KMg3O9P3Se12Sn5 (P-1, no. 2) | ML-r2SCAN shifted to the HSE06 gap | direct optical absorption coefficient α at λ = 589 nm: 0.0 per μm
C4H9BaCl2As3O11 (P-1, no. 2) | ML-r2SCAN+rVV10 shifted to the HSE06 gap | direct optical absorption coefficient α at λ = 589 nm: 0.0 per μm
HO5PTlY (P43212, no. 96) | ML-r2SCAN shifted to the HSE06 gap | direct optical absorption coefficient α at λ = 589 nm: 0.0 per μm
AlZn6Ga5HgTe12 (I-4) | ML-r2SCAN+rVV10 shifted to the HSE06 gap | direct optical absorption coefficient α at λ = 589 nm: 5.2 per μm
F7MgNa3Ni (P-1, no. 2) | ML-r2SCAN+U shifted to the HSE06 gap | direct optical absorption coefficient α at λ = 589 nm: 0.0 per μm
RbNaLiCl3 (P-1) | ML-r2SCAN+rVV10 shifted to the HSE06 gap | direct optical absorption coefficient α at λ = 589 nm: 0.0 per μm
Hf4O32Sr23V (Cmmm, no. 65) | ML-r2SCAN shifted to the HSE06 gap | direct optical absorption coefficient α at λ = 589 nm: 0.0 per μm
Cl6MnRb3 (P21/c, no. 14) | ML-r2SCAN+U+rVV10 shifted to the HSE06 gap | direct optical absorption coefficient α at λ = 589 nm: 0.1 per μm
F3MoNa3S3 (R3, no. 146) | ML-r2SCAN shifted to the HSE06 gap | direct optical absorption coefficient α at λ = 589 nm: 0.0 per μm
ZnTl2Cl2F2 (C2/m) | ML-r2SCAN+rVV10 shifted to the HSE06 gap | direct optical absorption coefficient α at λ = 589 nm: 0.0 per μm
Sn2TeO6 (P-31c) | ML-r2SCAN shifted to the HSE06 gap | direct optical absorption coefficient α at λ = 589 nm: 0.1 per μm
BaCaS16Se4Zn2 (P1, no. 1) | ML-r2SCAN shifted to the HSE06 gap | direct optical absorption coefficient α at λ = 589 nm: 0.0 per μm
LaMn2NTe2 (Pmmn) | ML-r2SCAN shifted to the HSE06 gap | direct optical absorption coefficient α at λ = 589 nm: 2.0 per μm
As16Cd14Ce7Hg3O22Y7 (Cc, no. 9) | ML-r2SCAN shifted to the HSE06 gap | direct optical absorption coefficient α at λ = 589 nm: 8.9 per μm
Ba2F3MgN (C2/m, no. 12) | ML-r2SCAN shifted to the HSE06 gap | direct optical absorption coefficient α at λ = 589 nm: 0.0 per μm
Ho8Mn4O21Sr5 (I4/m, no. 87) | ML-r2SCAN+U shifted to the HSE06 gap | direct optical absorption coefficient α at λ = 589 nm: 0.0 per μm
K2Y2TeS6 (C2/m) | ML-r2SCAN+rVV10 shifted to the HSE06 gap | direct optical absorption coefficient α at λ = 589 nm: 0.0 per μm
C4H10F2N2TeO2 (P21/c) | ML-r2SCAN+rVV10 shifted to the HSE06 gap | direct optical absorption coefficient α at λ = 589 nm: 0.0 per μm
CoO8Sr4Ta (Cmmm, no. 65) | ML-r2SCAN+U shifted to the HSE06 gap | direct optical absorption coefficient α at λ = 589 nm: 0.0 per μm
C10H8N6O7 (P-1, no. 2) | ML-r2SCAN+rVV10 shifted to the HSE06 gap | direct optical absorption coefficient α at λ = 589 nm: 0.0 per μm
C12H16Zr2O5 (P-1, no. 2) | ML-r2SCAN+rVV10 shifted to the HSE06 gap | direct optical absorption coefficient α at λ = 589 nm: 0.0 per μm
Rb2ScSe4U (P2/m, no. 10) | ML-r2SCAN+rVV10 shifted to the HSE06 gap | direct optical absorption coefficient α at λ = 589 nm: 9.8 per μm
Hg3In2IrO8Se (Fddd, no. 70) | ML-r2SCAN shifted to the HSE06 gap | direct optical absorption coefficient α at λ = 589 nm: 10.8 per μm
BaCr2O4 (P21/m, no. 11) | ML-r2SCAN+U shifted to the HSE06 gap | direct optical absorption coefficient α at λ = 589 nm: 0.0 per μm
Br6LiNa2Y (P21/c, no. 14) | ML-r2SCAN+rVV10 shifted to the HSE06 gap | direct optical absorption coefficient α at λ = 589 nm: 0.0 per μm
KO5Rb3Sb2 (Cm, no. 8) | ML-r2SCAN shifted to the HSE06 gap | direct optical absorption coefficient α at λ = 589 nm: 0.0 per μm
C14H13N3OS (P-1) | ML-r2SCAN+rVV10 shifted to the HSE06 gap | direct optical absorption coefficient α at λ = 589 nm: 0.0 per μm
BCl4O12RbS4 (Cc, no. 9) | ML-r2SCAN shifted to the HSE06 gap | direct optical absorption coefficient α at λ = 589 nm: 0.0 per μm
NbNp2O15Pa3 (P21, no. 4) | ML-r2SCAN shifted to the HSE06 gap | direct optical absorption coefficient α at λ = 589 nm: 0.0 per μm
O5SrZr2 (P63, no. 173) | ML-r2SCAN shifted to the HSE06 gap | direct optical absorption coefficient α at λ = 589 nm: 0.0 per μm
Ge4KMn2O12Tb (C2/m, no. 12) | ML-r2SCAN+U shifted to the HSE06 gap | direct optical absorption coefficient α at λ = 589 nm: 0.0 per μm
Gd2MgO4 (P63/mmc, no. 194) | ML-r2SCAN shifted to the HSE06 gap | direct optical absorption coefficient α at λ = 589 nm: 0.0 per μm